Rough figures, taken from calculations and perturbed at random.

Approximate hybrid DFT (HSE06) predicts the metastable (-/2-) double acceptor level below the conduction band for a Sr–F defect pair (Sr_Zr–F_i) in m-ZrO2 (remark: Sr_Zr–F_i(-1) can rearrange into a lower defect; the host may rearrange around Sr_Zr–F_i(-1); Sr_Zr–F_i can rearrange into a lower defect) to be about 2.6 eV.
For the binding energy ((Mg_Hf–Si_Hf)^{0} from Mg_Hf^{0} + Si_Hf^{0}, energy released on pairing) for a Mg–Si defect pair (Mg_Hf–Si_Hf) in monoclinic HfO2 (remark: the host may rearrange around Mg_Hf–Si_Hf(0)), the approximate PBE0 value is about 1.19 eV.
The highest transition-state energy among solute hops for migration of the B_Ga–v_Ga pair in GaAs (charge state -3), according to approximate hybrid DFT (HSE06), is 3.5 eV.
Using approximate DFT (r2SCAN), we find that the metastable (+/0) donor level above the valence band for a Ga–Cu defect pair (Ga_Al–Cu_i) in alpha-Al2O3 is 5.64 eV.
Approximate DFT (r2SCAN) upper-bound migration barrier for 3D percolation for Pd migration by the interstitial mechanism in Al2O3 (C2/m, θ-phase, charge 0): 3.1 eV.
Method: approximate DFT (r2SCAN); property: upper-bound migration barrier for 3D percolation; structure: Ni_i migration in 4H-SiC (charge state 0); value: about 1.84 eV.
In approximate r²SCAN+rVV10 with HSE06 band edges, the conduction band offset of GeBi2Te4 with respect to WSe2 associated with GeBi2Te4 on WSe2 is -1.03 eV.
Modelling a CdPSe3/In2Se3-tet van der Waals heterostructure (remark: this method failed a lab check: barrier for holes) with approximate r²SCAN+rVV10 with HSE06 band edges, one finds that the valence band offset of In2Se3-tet with respect to CdPSe3 is 0.39 eV.
Checked the approximate hybrid DFT (HSE06) binding energy (neutral defects, energy released on pairing) for O on C's site next to P on Si's site in 4H-SiC (P63mc) and got about 1.57 eV.
Property: interface separation energy; system: a GdNbO4(010) (C2/c)/InGaN2(010) (Pmc21) [wurtzite (10-10)] junction; approximate r²SCAN+rVV10 value: 1.62 J/m².
With exchange and correlation described by approximate DFT (r2SCAN), the upper-bound migration barrier for 3D percolation for Si_i migration in rhombohedral YOF (charge state 0) (remark: In r2SCAN a form with the displaced host atom further from the guest, or the host further rearranged, lies up to 0.4 eV below the lowest compact form; In r2SCAN the search met a form with two or more host atoms on other elements' sites, 1.7 eV under the path's top) is 1.51 eV.
Here the (3+/+) transition level above the valence band for a Ge–vacancy defect pair (Ge_Si–v_N) in β-Si3N4 (No. 176) is given by approximate hybrid DFT (HSE06) as -0.07 eV.
When the Al0.25Ga0.75As/GaAs(001) interface is treated with approximate hybrid DFT (HSE06), the conduction band offset of Al0.25Ga0.75As with respect to GaAs is about 0.22 eV.
For O vacancy in wurtzite BeO (P63mc), we find the approximate DFT (r2SCAN) metastable (-/2-) double acceptor level above the valence band to be about 7.5 eV.
